Machine-learning estimates, not calculations

We ran ML-r2SCAN on Al hopping via vacancies in C (space group Fd-3m) (diamond-cubic, on C's site, paired with a vacancy of C, charge 0) and found that its migration enthalpy is 8.07 eV.

When Re on interstitial sites, q = +2 in HfO2 (polar orthorhombic) is calculated with ML-predicted r2SCAN, the kinetic barrier to long-range diffusion is 2.83 eV.

We ran estimated HSE06 on diffusing Co interstitials in the +3 charge state in quartz-type GeO2 and found that its rate-limiting migration barrier is 0.47 eV.

We ran ML-estimated r2SCAN on interstitial B atoms in charge state +1 in bulk 2H-WSe2 and found that its rate-limiting migration barrier is 1.04 eV.

When Pt_int(0) in YF3 (space group Pnma) (orthorhombic) is calculated with surrogate r2SCAN, the diffusion barrier is 1.16 eV.

We ran surrogate r2SCAN on the -4 state of Mn_In–V_In pair in zinc-blende InP and found that its long-range migration barrier is 1.76 eV.

We ran estimated HSE06 on vanadium interstitial migration in β-Ga₂O₃ (space group #12) (+2 charge state) and found that its migration barrier is 0.88 eV.

When vacancy-assisted Ba on W sites (with V_W) in W (bcc) is calculated with ML-estimated r2SCAN, the migration barrier is 2.32 eV.

When the interstitial Ge atom in charge state 0 in ZrO2 (tetragonal) is calculated with ML-estimated HSE06, the migration barrier is 1.19 eV.

We ran ML-r2SCAN on Ta on Zn moving with a neighbouring V_Zn carrying total charge -2 in ZnTe (zinc-blende) and found that its activation energy for migration is 1.6 eV.

When interstitially diffusing Ru in charge state +1 in TiO2 (space group I41/amd) (anatase) is calculated with ML-estimated HSE06, the migration barrier is 1.55 eV.

When Mn on Si moving with a neighbouring V_Si in NiSi (orthorhombic) is calculated with estimated r2SCAN, the migration barrier is 1.72 eV.

When C-site P with an adjacent C vacancy in TiC (rock-salt) is calculated with surrogate r2SCAN, the migration energy is 3.91 eV.

We ran estimated r2SCAN on interstitial Pt diffusion in LaAlO3 (space group R-3c) (rhombohedral, charge +2) and found that its diffusion barrier is 2.38 eV.

When interstitially diffusing I in charge state +1 in HfZrO4 (ordered ferroelectric) is calculated with ML-predicted r2SCAN, the migration energy is 1.11 eV.

When interstitial Y atoms [+3] in WS2 (space group P63/mmc) (bulk 2H) is calculated with ML-predicted HSE06, the migration barrier is 1.36 eV.